Crystal & Theory & Remark & Valence-band edge of the first layer above that of the second layer [eV] \\
\hline
Ge–Al0.625Ga0.375P0.0625Sb0.9375 heterointerface (substrate: GaAs(110)) & ML-HSE06+SOC & this method failed a lab check & -0.20 \\
InxGa1−xAs (x = 0.375)–ZnxMg1−xSe (x = 0.4375) heterointerface (substrate: ZnS0.5Se0.5(001)) & ML-HSE06+SOC & this method failed a lab check & 1.54 \\
InxGa1−xP (x = 0.4375)–Ge heterointerface (substrate: GaAs0.875P0.125(001)) & ML-HSE06+SOC & this method failed a lab check & -1.02 \\
GaAs1−xPx (x = 0.75)–InP heterointerface (substrate: GaAs(001)) & ML-HSE06+SOC & this method failed a lab check & 0.08 \\
GaSb–GaAs1−xSbx (x = 0.9375) heterointerface (substrate: GaSb(110)) & ML-HSE06+SOC & this method failed a lab check & 0.02 \\
In0.875Ga0.125As/In0.6875Al0.3125As0.625P0.375 on InP(001) & ML-HSE06+SOC & this method failed a lab check & 0.40 \\
In0.75Al0.25As0.25P0.75–In0.0625Al0.75Ga0.1875As0.8125P0.1875 heterointerface (substrate: AlAs(001)) & ML-HSE06+SOC & this method failed a lab check & 0.12 \\
In0.25Ga0.75As0.1875Sb0.8125–AlAs1−xPx (x = 0.375) heterointerface (substrate: InAs(001)) & ML-HSE06+SOC & this method failed a lab check & 0.86 \\